Learned estimates of DFT results for real and hypothetical materials (not simulated directly):

| Compound | Space group | Theory | Result |
|---|---|---|---|
| ScNiBi(110) [F-43m] grown on LaAlO$_{3}$(100) [Pm-3m] | - | ML-r2SCAN+rVV10 | interface dipole 1.33 eV |
| Fe2 Mn1 Nb1 O8 | Cmmm | ML-r2SCAN+U | glass limit of κ$_{lat}$ 1.94 W/(m K) |